Estimates, from a fitted model

# ML-estimated enthalpy of formation from the elements [eV/atom]; ML-estimated Debye temperature [K]; ML-estimated thermal conductivity [W/(m K)]; ML-estimated shear modulus [GPa]
LaZn2H7: -0.27, 381, 2.24, 31
Zn3Bi2: -0.02, 158, 1.81, 15
RbAs3 (I4/mcm): -0.28, 154, 1.17, 7.9
NiN2: 0.24, 632, 31.9, 130
KN2Ta: -1.02, 287, 6.7, 37
Rb2NaGdCl6 (Fm-3m): -2.43, 200, 0.98, 11
La2Re2O2: -1.81, 279, 7.3, 62
V3Ir2: -0.39, 387, 12.1, 110
Y3CuH11: -0.46, 479, 11.1, 45
EuAs2GdO8: -2.56, 382, 5.01, 47
Br6Cs2Ge: -1.38, 121, 0.53, 6.1
Ta6W7: -0.10, 308, 84, 100
ScBr3: -1.99, 165, 1.70, 10
DyI3O9 (P21/c): -1.04, 244, 1.17, 22
YbSe5: -0.77, 154, 3.88, 12
Ce2CoN3 (Immm): -1.41, 404, 6.5, 80
NaMoN2: -0.60, 543, 16.3, 90
LiY4SbO9: -3.27, 490, 2.08, 68
NbCoIr2O8: -1.47, 463, 7.3, 90
ScAl2Fe3F18: -3.23, 452, 3.58, 36
Mg7Pd3: -0.48, 319, 50, 28
K2NaGdF6 (Fm-3m): -3.58, 317, 1.81, 21
GdSn: -0.84, 229, 14.2, 36
YCo: -0.17, 292, 13.9, 33